ML-r2SCAN+D3 predicts that amorphous Ga13Ge6S24Te57 (remark: a learned potential made the glass) has a formation energy E_f of -0.1 eV/atom.
ML-HSE06 with spin–orbit coupling predicts that the CdSeTe (Te fraction 0.9375)/Hg0.375Cd0.625Se0.5625Te0.4375 interface on CdTe(001) (remark: this method failed a lab check) has an Ec(Hg0.375Cd0.625Se0.5625Te0.4375) - Ec(CdSe0.0625Te0.9375) of -0.8 eV.
ML-HSE06 with spin–orbit coupling predicts that the AlAs0.75P0.125Sb0.125/In0.9375Al0.0625As0.3125P0.6875 interface on GaP0.125Sb0.875(110) (remark: this method failed a lab check) has an Ec(In0.9375Al0.0625As0.3125P0.6875) - Ec(AlAs0.75P0.125Sb0.125) of -0.5 eV.
ML-r2SCAN+rVV10 predicts that an Ir(001)/Sr2TiO4(001) stack (remark: this method failed a lab check) has a work of separation (WoS) of 1.5 J/m^2.
ML-r2SCAN gives O5 S2 Se2 Ti2 (I4/mmm) a Drude plasma energy ħΩ_p of 2.3 eV.
ML-LDA predicts that the (100) face of ordered Ti0.125Zr0.875 (I4/mmm) has a workfunction of 3.9 eV.
ML-HSE06 with spin–orbit coupling predicts that the In0.125Al0.375Ga0.5As/Al0.6875Ga0.3125As0.125Sb0.875 interface on InAs(001) (remark: this method failed a lab check) has an Ev(In0.125Al0.375Ga0.5As) - Ev(Al0.6875Ga0.3125As0.125Sb0.875) of -0.2 eV.
ML-HSE06 gives Al1 F5 O4 Pb1 Sr4 (Cmc2_1) a high-frequency dielectric constant ε∞ of 2.9.